Machine-learning estimates, not calculations

* P4/nmm TaMoN(001) on Fm-3m KF(100): estimated r²SCAN+rVV10 (remark: this method failed a lab check: work of separation) work of separation 0.52 J/m²
* ZrC(100) on a CoGa(111) substrate: estimated r²SCAN+rVV10 work of separation 3.66 J/m²